Learned estimates of DFT results.

When a-HfSiO₄ covered by CaPt is calculated with ML-DFT-r2SCAN (remark: a learned potential made the glass; this method failed a lab check), the effective workfunction Φ_eff is 3.72 eV.
When Ni3Ru on amorphous ZrO2 is calculated with ML-DFT-r2SCAN (remark: a learned potential made the glass; this method failed a lab check), the effective workfunction Φ_eff is 4.41 eV.
We ran ML-DFT-r2SCAN on a-SiO₂ covered by Cd (remark: a learned potential made the glass; this method failed a lab check) and found that its effective workfunction Φ_eff is 3.84 eV.
We ran ML-DFT-r2SCAN on PtSi on amorphous SiO2 (remark: a learned potential made the glass; this method failed a lab check) and found that its effective workfunction Φ_eff is 4.52 eV.
When a-Al₂O₃ covered by Mo₃Ir is calculated with ML-DFT-r2SCAN (remark: a learned potential made the glass; this method failed a lab check), the effective workfunction Φ_eff is 4.17 eV.
When a-Al₂O₃ covered by Bi₃Mn is calculated with ML-DFT-r2SCAN (remark: a learned potential made the glass; this method failed a lab check), the effective workfunction Φ_eff is 4.37 eV.
We ran ML-DFT-r2SCAN on a-ZrO₂ covered by W₃Zr (remark: a learned potential made the glass; this method failed a lab check) and found that its effective workfunction Φ_eff is 3.83 eV.
When a-HfO₂ covered by crystalline V₃TaN₄, with 7 O/nm² at the interface is calculated with ML-DFT-r2SCAN (remark: a learned potential made the glass; this method failed a lab check), the effective workfunction Φ_eff is 5.41 eV.